README: all listed values are machine-learned estimates of what the stated method would give and should not be cited as calculations or measurements. Some random noise has been added.

The ML-r2SCAN functional places the work of separation after relaxation for the Ba(110)-on-Ta2C(01-11) (anti-CdI2 structure) interface carrying 1.1e15 C atoms per square centimetre (remark: not checked against measurements) at 1.6 J/m².
In the case of interstitial H located at the SiGe(001)/NiSi2 boundary (remark: an idealized interface), the bulk-to-interface segregation energy from ML-r2SCAN is about -1.5 eV.
The ML-HSE06 association energy (energy released on pairing, with all species neutral) for the Cr_Ca substitutional defect and an interstitial Sc atom in adjacent positions in the CaF2 lattice is about 1.78 eV.
For the segregation energy (negative when the best interface site is more stable than a site inside the semiconductor) of the Mn_i defect at the interface between Ir (fcc) and Si(111) (remark: an idealized interface), ML-r2SCAN yields -1.9 eV.
Within the ML-HSE06 approximation, the binding energy for an interstitial S atom and Se occupying one O site side by side in zircon, ZrSiO4 (remark: all defects neutral) takes the value 0.9 eV.
For the association energy (energy released on pairing, with all species neutral) of the 1NN complex of Sb at a site normally held by C with the Ba-on-Si substitution in SiC (P63mc), ML-HSE06 yields 1.1 eV.
In the case of Cr on the In sublattice as a nearest neighbour of a vacancy left by a missing As atom in InGaAs2 (remark: all defects neutral), the pair binding energy from ML-HSE06 is about -0.2 eV.
The ML-HSE06 functional places the pair binding energy (neutral charge states, negative if unbound) for a defect pair in SiGe with one Ni atom in place of a host Ge atom next to Y occupying one Ge site at 1.39 eV.
The ML-HSE06 functional places the neutral complex binding energy for the 1NN complex of C substituting for Ga with Sb on the O sublattice in β-Ga2O3 at about 1.8 eV.
The short answer is that the ML-HSE06 pairing energy (isolated neutral defects minus neutral pair, positive if bound) for Sb on the Si sublattice as a nearest neighbour of Bi at a site normally held by Si in Si (Fd-3m) is -0.1 eV.
The ML-HSE06 data give the binding energy (energy released when two neutral defects form a neutral pair) for the nearest-neighbour configuration of Ag substituting for Ge and Ru on the Si sublattice in SiGe (F-43m) as 0.41 eV.
The ML-HSE06 data give the binding energy (cost of moving the two defects far apart, all species neutral) for an extra Mn atom on the monolayer captured by a vacancy on the Mo sublattice in monolayer MoTe2 as 2.78 eV.
Density functional theory with ML-HSE06 puts the binding energy (neutral pair relative to its separate neutral parts, positive if bound) for SrTiO3 containing interstitial Ti and the N_O substitutional defect as nearest neighbours at 3.3 eV.
